# ML estimates for materials that may not exist (not first-principles results)

We ran ML-DFT-r2SCAN on a (112̄3) slab of CBBF (R32) and found that its ionization potential (IP) is 6.44 eV.
We ran ML-DFT-r2SCAN on a (202̄1) slab of Ca₂MgO₃ (P6₃/mmc) and found that its ionization potential (IP) is 4.05 eV.
When a (111̄) slab of C₄H₈F₄O₂Te (C2/c) is calculated with ML-DFT-r2SCAN, the ionization potential (IP) is 6.76 eV.
We ran ML-DFT-r2SCAN on a (001) slab of GaHF₂ (P4/mbm) and found that its ionization potential (IP) is 7.70 eV.
When a (404̄1) slab of Na₂GeTeO₆ (R3) is calculated with ML-DFT-r2SCAN, the ionization potential (IP) is 5.94 eV.
When a (001) slab of Sr₃Pr₄O₉ (C2/m) is calculated with ML-r²SCAN+rVV10 (remark: 4f levels left out), the ionization potential (IP) is 4.78 eV.
When a (110) slab of scandium oxide (Ima2) is calculated with ML-DFT-r2SCAN, the ionization potential (IP) is 6.08 eV.
When a (0001) slab of Ba₂La₂Te₅ (P3̄m1) is calculated with ML-r²SCAN+rVV10, the ionization potential (IP) is 6.36 eV.